{"formula": "LuTaO4", "sg": "C2/c", "case": "Zr on Lu's site", "xc": "ML-HSE06", "remark": "further charges may be stable", "(1+/0) defect level above the top of the valence band [eV]": 4.96}
{"formula": "ZrPdO4", "sg": "I41/amd", "case": "interstitial O", "xc": "ML-r²SCAN with HSE06 band edges", "remark": "further charges may be stable", "(1+/0) defect level above the top of the valence band [eV]": 0.72}
{"formula": "pyrite-type RuSe2", "case": "N at the Se position (NSe)", "xc": "ML-HSE06", "remark": "further charges may be stable", "(1+/0) defect level above the top of the valence band [eV]": 0.59}
{"formula": "Na2S", "sg": "Fm-3m", "case": "Mg on Na's site", "xc": "ML-HSE06", "remark": "further charges may be stable", "(1+/0) defect level above the top of the valence band [eV]": 3.45}
{"formula": "ordered Hf0.5Zr0.5O2", "sg": "#4", "case": "Zr self-interstitial (Zr_i)", "xc": "ML-r²SCAN with HSE06 band edges", "remark": "further charges may be stable", "(1+/0) defect level above the top of the valence band [eV]": 4.01}
{"formula": "tetragonal GdNbO4", "case": "O self-interstitial (O_i)", "xc": "ML-r²SCAN with HSE06 band edges", "remark": "further charges may be stable", "(1+/0) defect level above the top of the valence band [eV]": 1.01}
{"formula": "Zn2SiO4", "sg": "I-42d", "case": "F on O's site", "xc": "ML-r²SCAN with HSE06 band edges", "remark": "further charges may be stable", "(1+/0) defect level above the top of the valence band [eV]": 4.65}
{"formula": "SrCuScSe3", "sg": "P21/m", "case": "La on Sr's site", "xc": "ML-r²SCAN with HSE06 band edges", "remark": "further charges may be stable", "(1+/0) defect level above the top of the valence band [eV]": 1.27}
{"formula": "NiYAgSe3", "sg": "Cmcm", "case": "Se vacancy", "xc": "ML-DD-RSH-CAM", "remark": "further charges may be stable", "(1+/0) defect level above the top of the valence band [eV]": 0.83}
{"formula": "HgAs2S4", "sg": "#1", "case": "Hg on the S site (HgS)", "xc": "ML-HSE06", "remark": "further charges may be stable", "(1+/0) defect level above the top of the valence band [eV]": 1.22}
{"formula": "Ba4Bi2O", "sg": "#107", "case": "N at the O position (NO)", "xc": "ML-r²SCAN+rVV10 with HSE06 band edges", "remark": "further charges may be stable", "(1+/0) defect level above the top of the valence band [eV]": 0.01}
{"formula": "ordered Mg0.5Zn0.5O", "sg": "#26", "case": "Al at the Zn position (AlZn)", "xc": "ML-r²SCAN with HSE06 band edges", "remark": "further charges may be stable", "(1+/0) defect level above the top of the valence band [eV]": 3.79}
{"formula": "BaAl2O4", "sg": "P21", "case": "interstitial O", "xc": "ML-r²SCAN with HSE06 band edges", "remark": "further charges may be stable", "(1+/0) defect level above the top of the valence band [eV]": 0.68}
{"formula": "Cd2GeSiP4", "sg": "#82", "case": "Pr at the Cd position (PrCd)", "xc": "ML-r²SCAN with HSE06 band edges", "remark": "further charges may be stable; 4f levels left out", "(1+/0) defect level above the top of the valence band [eV]": 1.82}
{"formula": "PbBe4HfO7", "sg": "F-43m", "case": "interstitial Be", "xc": "ML-DD-RSH-CAM", "remark": "further charges may be stable", "(1+/0) defect level above the top of the valence band [eV]": 4.75}
{"formula": "melilite-type Ba2MgGe2O7", "case": "Rh at the Mg position (RhMg)", "xc": "ML-r²SCAN with HSE06 band edges", "remark": "further charges may be stable", "(1+/0) defect level above the top of the valence band [eV]": 3.00}